Compound & Symmetry & Case & Functional & Remark & Result \\
\hline
rhombohedral Sr7TeBr12 & R-3 & - & ML-r2SCAN+rVV10 & - & shear modulus 8.0 GPa \\
K0.5Ag0.5TaO3/BaHf0.5Sn0.5O3, (001) orientation, at the in-plane lattice constant of SmScO3 & - & - & an ML model of a dielectric-dependent hybrid+SOC & this method failed a lab check & band offset CBM(BaHf0.5Sn0.5O3) − CBM(K0.5Ag0.5TaO3) 2.69 eV \\
tetragonal ZnNi3Sb6Pt6 & P4/mmm & - & ML-r2SCAN, quasi-harmonic to first order & - & r²SCAN orientation-averaged coefficient of linear thermal expansion at 300 K 11.9 10⁻⁶/K \\
tetragonal Br2SbAs (001) surface & I-42d & - & ML-r2SCAN+rVV10 & - & surface energy γ 0.15 J/m2 \\
amorphous gallium indium tin zinc oxide (In/(Ga+In+Sn+Zn) = 0.26, Sn/(Ga+In+Sn+Zn) = 0.2, Zn/(Ga+In+Sn+Zn) = 0.17) & - & - & ML-r²SCAN & a learned potential made the glass & low-frequency dielectric constant 14.0 \\
In0.25Al0.125Ga0.625As/In0.25Al0.4375Ga0.3125As, (110) orientation, at the in-plane lattice constant of GaAs & - & - & ML-HSE06+SOC & this method failed a lab check & band offset CBM(In0.25Al0.4375Ga0.3125As) − CBM(In0.25Al0.125Ga0.625As) 0.23 eV \\
In0.875Al0.125As/In0.4375Al0.5625As0.375P0.625 on GaAs(001) & - & - & ML-HSE06+SOC & this method failed a lab check & band offset CBM(In0.4375Al0.5625As0.375P0.625) − CBM(In0.875Al0.125As) 0.64 eV \\
rhombohedral Y2Pd6PtO3 & R-3m & - & ML-r²SCAN & - & ΔHf -1.24 eV per atom \\
orthorhombic Hf(N3)2 & Fddd & Hf vacancy migration, ion charge: 2, path: the easiest & ML-r2SCAN on a learned potential's paths & - & E_mig 2.89 eV \\
rhombohedral Bi3Ba2S2 (11-20) surface & R-3m & - & ML-RPBE & - & ΔE_COOH* (RPBE) -0.43 eV \\
hexagonal Fe5Ga3C & P6_3/mcm & Fe/C site exchange, charge: 0 & ML-r²SCAN & - & energy required to interchange two atoms on nearby lattice sites 2.42 eV \\
GaAsSb (Sb content 81.25%)/InP, (001) orientation, at the in-plane lattice constant of GaSb & - & - & ML-HSE06+SOC & this method failed a lab check & band offset VBM(GaAs0.1875Sb0.8125) − VBM(InP) 0.76 eV \\
InGaAs (In content 81.25%)/Al0.125Ga0.875As0.1875Sb0.8125, (001) orientation, at the in-plane lattice constant of InP & - & - & ML-HSE06+SOC & this method failed a lab check & band offset VBM(In0.8125Ga0.1875As) − VBM(Al0.125Ga0.875As0.1875Sb0.8125) -0.55 eV \\
SmZrF7 & P21/c & - & ML-r²SCAN & 4f levels left out & estimated VBM–CBM gap 7.07 eV \\
Ba4Al2N2Cl6O9 & P63mc & - & ML-r²SCAN & - & static dielectric constant κ 9.1 \\
triclinic Zr2VFe4O11 & P1 & - & ML-r2SCAN+U & - & estimated VBM–CBM gap 0.89 eV \\
orthorhombic InRhF4 & Pnma & - & ML-DD-r2SCANH with spin-orbit coupling & - & estimated VBM–CBM gap 3.02 eV \\
tetragonal PrMgAsS & P4/nmm & - & ML-HSE06 & - & ΔHf -1.57 eV per atom \\
InAlAs (In content 56.25%)/InAlAs (In content 68.75%), (001) orientation, at the in-plane lattice constant of InP & - & - & ML-HSE06+SOC & this method failed a lab check & band offset VBM(In0.5625Al0.4375As) − VBM(In0.6875Al0.3125As) -0.12 eV \\
amorphous Se-Ge-S (24 at.% Ge and 12 at.% S, balance Se) & - & - & ML-r2SCAN+rVV10 & a learned potential made the glass & modulus of elasticity 12.8 GPa \\
monoclinic Na2ZnSnSe2S2 (100) surface & P2_1 & - & an ML model of the study of adsorption in HSE06+D4 (starting from r2SCAN+rVV10's structures) & - & ΔE_ads of O (HSE06-D4) 1.97 eV \\
In0.75Ga0.25As0.625Sb0.375/AlSb, (110) orientation, at the in-plane lattice constant of GaSb & - & - & ML-HSE06+SOC & this method failed a lab check & band offset CBM(AlSb) − CBM(In0.75Ga0.25As0.625Sb0.375) 1.18 eV \\
Ir(111)–Si2N2O(110) (sinoite structure) interface & - & - & ML-r2SCAN+rVV10 & this method failed a lab check & work of separation 2.00 J/m2 \\
amorphous Ge-In (5 at.% In, balance Ge) & - & - & ML-r2SCAN+rVV10 & a learned potential made the glass & modulus of elasticity 76 GPa \\